Estimated by a model fitted to DFT

crystal	space group	case	functional	migration barrier [eV]
β-Si3N4	-	Se_i migration, neutral	ML-r²SCAN	0.3
wurtzite BeO	-	La_i migration, +3 charge state	estimated HSE	2.32
monoclinic HfO2	-	N_i migration, -3 charge state	ML-estimated r²SCAN	2.33
zinc blende BAs	-	Ca_i migration, +2 charge state	surrogate r²SCAN	2.27
tetragonal ZrO2	-	diffusion of Zr-site Al via Zr vacancies, -5 charge state	ML-predicted HSE	2.89
SiC	P63mc	Bi migration by the vacancy mechanism, 4H, on Si's site, paired with a vacancy of Si, charge 0	ML-predicted r²SCAN	5.29
zinc blende GaSb	-	Sc_i migration, +3 charge state	estimated HSE	1.26
C	Fd-3m	Re migration by the interstitial mechanism, diamond-cubic, charge +3	ML-r²SCAN	3.66